Fm-3m Al(100) on R-3m Sr2NI(0001) was studied in ML-r2SCAN+rVV10 with HSE06 band edges (remark: this method failed a lab check), where its Ec − EF at the interface equals 0.9 eV.
Fm-3m Ir(100) on Pa-3 MgTe2(100) was studied in ML-r2SCAN+rVV10 with HSE06 band edges (remark: this method failed a lab check), where its Ec − EF at the interface equals 1.3 eV.
Within ML-r2SCAN+rVV10 with HSE06 band edges, trigonal La2O2Se(01-11) with a NaCl-type TbAs(100) overlayer (remark: this method failed a lab check; 4f levels left out) is found to have an Ec − EF at the interface of 1.4 eV.
rhombohedral YOF(0001) with a β-Co(100) overlayer was studied in ML-r2SCAN+rVV10 with HSE06 band edges (remark: this method failed a lab check), where its Ec − EF at the interface equals 2.7 eV.
Within ML-r2SCAN+rVV10 with HSE06 band edges, orthorhombic MgB7(001) with a hexagonal LaCu2(10-11) overlayer (remark: this method failed a lab check) is found to have an Ec − EF at the interface of 0.8 eV.
tetragonal Bi2O2Te(112) with a cubic NiAl(111) overlayer was studied in ML-r2SCAN+rVV10 with HSE06 band edges (remark: this method failed a lab check), where its Ec − EF at the interface equals -0.5 eV.
P-6m2 WN(10-12) on Fm-3m Na2O(111) was studied in ML-r2SCAN+rVV10 with HSE06 band edges (remark: this method failed a lab check), where its Ec − EF at the interface equals 1.2 eV.
Within ML-r2SCAN+rVV10 with HSE06 band edges, Fm-3m Ag(111) on P63/mmc BN(0001), fit 2 (remark: this method failed a lab check) is found to have an Ec − EF at the interface of 2.5 eV.
rhombohedral NiTiO3(0001) with a trigonal Sb2Te(0001) overlayer was studied in ML-r2SCAN+rVV10 with HSE06 band edges (remark: this method failed a lab check), where its Ec − EF at the interface equals 2.2 eV.
orthorhombic ZnAs(010) with a CrSi2-type NbGe2(10-10) overlayer was studied in ML-r2SCAN+rVV10 with HSE06 band edges (remark: this method failed a lab check), where its Ec − EF at the interface equals 0.7 eV.
P6/mmm YSi2(10-10) on Fm-3m LiH(100), fit 2 was studied in ML-r2SCAN+rVV10 with HSE06 band edges (remark: this method failed a lab check), where its Ec − EF at the interface equals 2.2 eV.
tetragonal Cu2HgGeS4(110) with a D0a Cu3Al(100) overlayer was studied in ML-r2SCAN+rVV10 with HSE06 band edges (remark: this method failed a lab check), where its Ec − EF at the interface equals 0.3 eV.